monolayer BiOI on W(110) by ML-r2SCAN+rVV10 → unrelaxed work of separation 0.79 J/m²